Estimates from a network trained on simulations.

We ran ML-r2SCAN with HSE06 band edges on TiCu on GaN(000-1) (remark: this method failed a lab check) and found that its Schottky barrier to the conduction band is 0.45 eV.
When Sn on In's site in InVO4 [P2/c] (in the growth that favours it most) is calculated with ML-r2SCAN with HSE06 band edges (remark: further charges may be stable), the midgap formation energy is -0.74 eV.
When Ca$_{2}$Sn$_{3}$O$_{8}$ [C2/m] is calculated with ML-r2SCAN0 (remark: without LO-TO splitting), the maximum zone-center phonon frequency (no LO-TO splitting) is 661 1/cm.
We ran ML-r2SCAN+rVV10 with HSE06 band edges on monolayer WSSe (S side down) on Fe(100) (remark: this method failed a lab check) and found that its Schottky barrier to the conduction band is 0.44 eV.
When indium gallium germanium oxide glass (Ga/(In+Ga+Ge) = 0.38, Ge/(In+Ga+Ge) = 0.04) is calculated with ML-r2SCAN+rVV10 (remark: a learned potential made the glass), the ΔE$_{form}$ is -1.86 eV per atom.
When CaCr2O7 [R-3m] is calculated with ML-HSE06, the predicted energy gap is 3.84 eV.
When ZrSe$_{2}$S [P2$_{1}$/m] is calculated with ML-HSE06, the optical permittivity ε$_{opt}$ is 8.3.
When a (001)-oriented NbMo$_{2}$GaB$_{4}$ surface [Pmmm] is calculated with ML-RPBE, the H adsorption energy (RPBE) is -0.21 eV.